- F-43m BP(110) on I4/mmm Ca4P2O(001): ML-r²SCAN+rVV10 with HSE06 band edges valence band offset (film relative to the substrate) -0.4 eV